Values estimated by a neural network (not calculations):

## Cs$_2$SnTePt$_2$ (P2$_1$3, #198)
ML-r2SCAN+rVV10 results
hole effective mass m$_h$*: 1.0 mₑ

## RbSc$_3$O$_5$ (C2/m, #12)
ML-r2SCAN+rVV10 results
hole effective mass m$_h$*: 4 mₑ

## Li4ScPu3S8 (R-3m)
ML-r2SCAN+rVV10 results
hole effective mass m$_h$*: 7 mₑ

## Li$_8$BrCl$_7$F$_{48}$ (C2, #5)
ML-r2SCAN+rVV10 results
hole effective mass m$_h$*: 28 mₑ